ML-DFT-HSE06 predicts that La₃InO₆ (C2, monoclinic) has an estimated VBM–CBM gap of 4.2 eV.
ML-DFT-HSE06 gives CaMgAlPN₄ (I4₁/a, tetragonal) an estimated VBM–CBM gap of 4.5 eV.
ML-HSE06 with spin-orbit coupling gives calcium magnesium silicide (F4̄3m, cubic) an estimated VBM–CBM gap of 0.7 eV.
ML-DFT-HSE06 predicts that Cs₂PdBr₂F₄ (I4/mmm, tetragonal) has an estimated VBM–CBM gap of 2.3 eV.
ML-DFT-HSE06 gives Sr₁₀Mg₂H₈RuO₆ (P4₃2₁2, tetragonal) an estimated VBM–CBM gap of 2.7 eV.
ML-GW (G0W0@r2SCAN) gives RuSe2 (Pa-3) an estimated VBM–CBM gap of 0.7 eV.
ML-DFT-HSE06 predicts that LiZr2N3 (Immm) has an estimated VBM–CBM gap of 1.4 eV.
ML-DFT-HSE06 predicts that B₃H₆Ge₈ (P1̄, triclinic) has an estimated VBM–CBM gap of 1.4 eV.
ML-DFT-HSE06 gives Li₂Al₂GeO₆ (C2, monoclinic) an estimated VBM–CBM gap of 6.2 eV.
ML-DFT-HSE06 predicts that CaTePd₃ (P6₃22, hexagonal) has an estimated VBM–CBM gap of 0.0 eV.
ML-GW (G0W0@r2SCAN) predicts that SrBe₂AsP (I4mm, tetragonal) has an estimated VBM–CBM gap of 1.5 eV.
ML-DFT-HSE06 predicts that P₆O₅F₈ (P1, triclinic) has an estimated VBM–CBM gap of 5.6 eV.
ML-DFT-HSE06 predicts that C16H12N2O2 (P-1) has an estimated VBM–CBM gap of 3.1 eV.
ML-DFT-HSE06 gives BaPdBr₄ (Pbcn, orthorhombic) an estimated VBM–CBM gap of 2.4 eV.
ML-DD-r2SCANH with spin-orbit coupling gives La₂Pd₂O₇ (Fd3̄m, cubic) an estimated VBM–CBM gap of 1.9 eV.
ML-G0W0 with spin-orbit coupling gives SbAsO₃ (P2₁3, cubic) an estimated VBM–CBM gap of 5.6 eV.
ML-DFT-HSE06 predicts that ZnScFeZrN₄ (R3m, rhombohedral) has an estimated VBM–CBM gap of 1.9 eV.
ML-DFT-HSE06 gives FrRu3Se3 (Pnma) an estimated VBM–CBM gap of 0.0 eV.
ML-DFT-HSE06 gives Bi₂ScO₆ (P6̄2m, hexagonal) an estimated VBM–CBM gap of 0.0 eV.
ML-DFT-HSE06 gives Li₅AlTcH₉ (P2₁, monoclinic) an estimated VBM–CBM gap of 3.1 eV.
ML-DFT-HSE06 predicts that Ni₂As₂O₅ (Pnma, orthorhombic) has an estimated VBM–CBM gap of 3.7 eV.
ML-HSE06+D3 gives MnGa₂F₆ (P1̄, triclinic) an estimated VBM–CBM gap of 4.8 eV.
ML-G0W0 with spin-orbit coupling gives Na₄MgP₂ (R3̄m, rhombohedral) an estimated VBM–CBM gap of 1.9 eV.
ML-DFT-HSE06 predicts that CsRe(OsO₄)₂ (P3̄, trigonal) has an estimated VBM–CBM gap of 1.0 eV.
ML-PBE0 predicts that Sc₁₂CoTa₃O₂₈ (C2, monoclinic) has an estimated VBM–CBM gap of 3.0 eV.
ML-DFT-HSE06 gives Ca4N2Te (Fd-3m) an estimated VBM–CBM gap of 2.0 eV.
ML-DFT-HSE06 gives S₁₃H₁₆FNO (P2₁, monoclinic) an estimated VBM–CBM gap of 3.9 eV.
ML-DFT-HSE06 predicts that K₂PaOBr₅ (I4mm, tetragonal) has an estimated VBM–CBM gap of 4.2 eV.
ML-DFT-HSE06 gives ZnCoCr4Te8 (F-43m) an estimated VBM–CBM gap of 0.3 eV.
ML-DFT-HSE06 gives Bi₃SbS₆ (R3̄m, rhombohedral) an estimated VBM–CBM gap of 1.0 eV.
ML-DFT-HSE06 predicts that Rb₂BaGeTe₄ (Im3̄m, cubic) has an estimated VBM–CBM gap of 1.0 eV.
ML-DFT-HSE06 predicts that Cd₃SrIr₂O₉ (Cm, monoclinic) has an estimated VBM–CBM gap of 0.7 eV.